Rough figures, taken from calculations and perturbed at random

Compound, Space group, Case, Functional, Result
baddeleyite-type HfO2, -, Lu atom occupying a Hf lattice site (Lu_Hf), approximate DFT-HSE06, (0/-1) defect level above the top of the valence band 1.3 eV
4H-CSi, P63mc, As–F complex (As_Si–F_C), approximate DFT-HSE06, (+2/+1) defect level above the top of the valence band 1.83 eV